Estimates for ideal, clean interfaces

- film of Pt(001) on C49-structured HfSi$_{2}$(101): ML-predicted r²SCAN+rVV10 (remark: this method has passed no lab check, and failed one on pairs that react) work of separation W$_{sep}$ 4.9 J/m2